Approximate values: calculated results with some random noise added.

Within approximate r2SCAN+rVV10 with HSE06 band edges, the conduction band lineup (InSe measured from CaMg₂N₂) for InSe(0001) [R3m] deposited on CaMg₂N₂(0001) [P3̄m1] comes to -3.59 eV.
The table lists the approximate r2SCAN+rVV10 with HSE06 band edges conduction band lineup (AuBr measured from GeO₂) for AuBr(001) [P4₂/ncm] deposited on GeO₂(100) [P4₂/mnm] as about 2.48 eV.
The value we adopt for the approximate r2SCAN+rVV10 with HSE06 band edges conduction band lineup (SiO₂ measured from In₂O₃) of SiO₂(011̄1) [P3₂21] deposited on In₂O₃(100) [Ia3̄] is 2.48 eV.
Approximate r2SCAN+rVV10 with HSE06 band edges puts the conduction band lineup (BN measured from BaTe₂) for P63/mmc BN(0001) on I4/mcm BaTe2(100) at 1.6 eV.
Turning to La₂Hf₂O₇(110) [Fd3̄m] deposited on ZnGeP₂(110) [I4̄2d], the approximate r2SCAN+rVV10 with HSE06 band edges conduction band lineup (La₂Hf₂O₇ measured from ZnGeP₂) amounts to about 1.8 eV.
Estimated conduction band lineup (B₆P measured from ZrO₂) for B₆P(0001) [R3̄m] deposited on ZrO₂(111) [Fm3̄m] (approximate r2SCAN+rVV10 with HSE06 band edges): about -0.61 eV.
Modelling BaNiO₃(101̄0) [P6₃/mmc] deposited on LaCrO₃(110) [Pnma] with approximate r2SCAN+rVV10 with HSE06 band edges, one finds that the conduction band lineup (BaNiO₃ measured from LaCrO₃) is about -2.05 eV.
Next is Fm-3m KH(100) on P63/mmc WSe2(0001), where approximate r2SCAN+rVV10 with HSE06 band edges puts the conduction band lineup (KH measured from WSe₂) at 2.93 eV.
